Machine-learning estimates, not calculations

- P63/mmc Mg(10-11) on I41/amd Mo2N(100): estimated r2SCAN+rVV10 work of separation 2.56 J/m²
- cubic ThN(111) grown on tetragonal InBi(001): estimated r2SCAN+rVV10 work of separation 1.79 J/m²
- NaCl-type GdSb(100) grown on hexagonal Ru(0001): estimated r2SCAN+rVV10 work of separation 2.89 J/m²
- I41/amd MoB(001) on C2/c LuNbO4(22-1): estimated r2SCAN+rVV10 (remark: this method failed a lab check: work of separation) work of separation 1.21 J/m²
- full-Heusler Co2MnAl(100) grown on orthorhombic ZrPtGe(001): estimated r2SCAN+rVV10 work of separation 3.82 J/m²
- trigonal Pr2O3(0001) grown on cubic GaP(111)A: estimated r2SCAN+rVV10 work of separation 1.43 J/m²
- face-centered cubic Rh(100) grown on cementite-type Cr3C(011): estimated r2SCAN+rVV10 work of separation 5.51 J/m²
- orthorhombic Sr2Nb2O7(010) grown on cubic CsPbBr3(100): estimated r2SCAN+rVV10 work of separation 0.48 J/m²
- cubic ThN(100) grown on orthorhombic Sn2S3(001): estimated r2SCAN+rVV10 (remark: this method failed a lab check: work of separation) work of separation 2.55 J/m²
- cubic Sr3SnO(100) grown on tetragonal NbP(001): estimated r2SCAN+rVV10 work of separation 2.14 J/m²
- Pbcn V2C(111) on Pnma TiB(001): estimated r2SCAN+rVV10 work of separation 5.45 J/m²
- P6/mmm HfB2(0001) on I4/mmm MoSi2(001): estimated r2SCAN+rVV10 work of separation 4.8 J/m²